Surrogate-model predictions

| Crystal | Space group | Case | Method | Remark | Result |
|---|---|---|---|---|---|
| monoclinic ZrO2 | P21/c, #14 | indium–germanium complex (In_Zr–Ge_Zr) | ML-predicted hybrid DFT (HSE06) | - | association energy ((Ge_Zr–In_Zr)^{0} formed from Ge_Zr^{0} + In_Zr^{0}, isolated defects minus complex) 0.47 eV |
| monoclinic Ga2O3 | - | zinc–indium complex (Zn_Ga–In_Ga) | estimated hybrid DFT (HSE06) | shallow levels aren't counted | (1+/0) donor level above the valence band 0.65 eV |
| Ge | Fd-3m | Si migration by the interstitial mechanism, diamond-cubic, charge -2 | ML-hybrid DFT (HSE06) | - | migration barrier 0.81 eV |
| β-Si3N4 | - | vacancy–bromine complex (V_Si–Br_N) | ML-predicted hybrid DFT (HSE06) | shallow levels aren't counted | (0/2-) transition level above the valence band 2.95 eV |